{"compound": "BiHf electrode on amorphous SiO2", "method": "ML-DFT-r2SCAN", "remark": "a learned potential made the glass", "W_sep (unrelaxed) [J m⁻²]": 0.16}
{"compound": "Rh(111) on TaN-ended Ta2N(11−21) (ε-Fe2N structure)", "method": "ML-r2SCAN+rVV10", "remark": "this method failed a lab check", "ideal work of separation (W_sep) [J m⁻²]": 5.09}
{"compound": "1L-PtTe2/Pd(111)", "method": "ML-r2SCAN+rVV10", "W_ad (unrelaxed) [J m⁻²]": 1.93}
{"compound": "triclinic Ba7Al16SnO32", "space_group": "P-1", "method": "ML-r2SCAN and HSE06", "static k value": 11.0}